1. (0001) La₄In₁₆CoW surface [P3m1]: ML-RPBE DFT-RPBE adsorption energy E_ads of H -0.16 eV